Estimates, from a fitted model

As a reference point, NbPRh has an ML-estimated electrical resistivity of 749 μΩ cm.